Estimates, from a fitted model

# ML-estimated band gap energy [electron volts]; ML-estimated thermal conductivity [W/m·K]; ML-estimated formation enthalpy [eV/atom]; ML-estimated modulus of compression [GPa]; ML-estimated Debye temperature Θ_D [K]
CsSi2N3, 4.83 10.2 -1.20 136 566
ordered MgSe1.5S0.5, 2.55 2.44 -1.05 59 315
Li0.65Na0.35AsSe2, 1.47 0.90 -0.62 24.6 203
DyHPd6O8, 0.48 5.00 -1.17 197 357
Zn0.87Mn0.13Te, 2.28 3.64 -0.57 47.0 207
LiV2O6, 2.27 3.25 -2.32 48.6 407
KEuSnS4, 1.51 1.27 -1.35 27.1 192
In1.21Ga0.79IrS3.5, 1.62 3.14 -0.69 58 240
Mn0.95Co0.05S2, 1.84 3.35 -0.71 62 350
Mn0.59Co0.41PS3, 2.21 3.78 -0.60 33.5 250
CsSn0.94Pb0.06IBr2, 1.57 0.362 -1.25 15.9 127
BaLaAl3O7, 5.97 2.11 -3.53 102 445
Ga2SiAg2S6, 3.07 0.63 -0.72 47.8 261
Sr0.12La1.88CrWO6, 0.90 3.34 -2.96 167 419
KSb(SeO4)2, 4.02 2.16 -1.26 25.8 263
EuMnO2, 1.52 3.25 -2.65 102 353